# A fitted model's guesses for possibly hypothetical materials

Crystal  Theory  Remark  Predicted Tauc gap energy ET [eV]
amorphous Al61Ag39 oxide  ML-r2SCAN with HSE06's shift  a learned potential made the glass; this method failed a lab check  3.3
melt-quenched amorphous Ti0.77La0.16Te0.07O1.52N0.27  ML-r2SCAN with HSE06's shift  a learned potential made the glass; this method failed a lab check  3.5
amorphous Si75Ti25 oxynitride with 54% N  ML-r2SCAN with HSE06's shift  a learned potential made the glass; this method failed a lab check  3.4
melt-quenched amorphous Si0.98La0.02O1.1N0.59  ML-r2SCAN with HSE06's shift  a learned potential made the glass; this method failed a lab check  5.3
amorphous Hf60Mg24La16 oxide  ML-r2SCAN with HSE06's shift  a learned potential made the glass; this method failed a lab check  5.6
amorphous Sb13Ge25Te62  ML-r2SCAN with HSE06's shift  a learned potential made the glass; this method failed a lab check  0.5
melt-quenched amorphous Ge41Te32Se27  ML-r2SCAN with HSE06's shift  a learned potential made the glass; this method failed a lab check  0.6
melt-quenched amorphous Hf0.76Si0.12Zr0.12O0.96N0.69  ML-r2SCAN with HSE06's shift  a learned potential made the glass; this method failed a lab check  3.5
melt-quenched amorphous Hf0.81Ti0.19O2  ML-r2SCAN with HSE06's shift  a learned potential made the glass; this method failed a lab check  4.3
melt-quenched amorphous ZrO2-Ta2O5-Sc2O3-MgO (13.3 mol% MgO, 10.8 mol% Ta2O5 and 9.6 mol% Sc2O3, balance ZrO2)  ML-r2SCAN with HSE06's shift  a learned potential made the glass; this method failed a lab check  5.0
amorphous zirconium lanthanum aluminum hafnium oxynitride (Zr0.39La0.24Al0.22Hf0.15O0.76N0.674)  ML-r2SCAN with HSE06's shift  a learned potential made the glass; this method failed a lab check  3.3
melt-quenched amorphous SiO2-MgO-P2O5 (28.7 mol% MgO and 2.6 mol% P2O5, balance SiO2)  ML-r2SCAN with HSE06's shift  a learned potential made the glass; this method failed a lab check  6.5